Estimates for ideal, clean interfaces

Q: What does ML-estimated r2SCAN+rVV10 give for PrPt2(111) on top of YRh2(111)?
A: The work of separation is 4.24 J/m².

Task: estimate the ML-estimated r2SCAN+rVV10 result for Nb(110) on top of LaCuO3(01-12).
Answer: work of separation 7.48 J/m²

Task: estimate the ML-estimated r2SCAN+rVV10 result for LaPd3(110) on top of NbB2(0001).
Answer: work of separation 4.12 J/m²

Q: What does ML-estimated r2SCAN+rVV10 give for BaMg2Bi2(0001) on top of Ge4As2Te7(0001)?
A: The work of separation is 0.46 J/m².

Q: What does ML-estimated r2SCAN+rVV10 give for Hf2Si(101) on top of Zn(10-10)?
A: The work of separation is 2.85 J/m².

Task: estimate the ML-estimated r2SCAN+rVV10 result for Pnma FeB(210) on Pm-3m FeNi3(100).
Answer: work of separation 4.51 J/m²

Task: estimate the ML-estimated r2SCAN+rVV10 result for NiSi(001) on top of SrCaGe(001) (remark: this method failed a lab check: work of separation).
Answer: work of separation 1.91 J/m²

Q: What does ML-estimated r2SCAN+rVV10 give for BaAg2(011) on top of TiW(100) [bcc (100)]?
A: The work of separation is 1.79 J/m².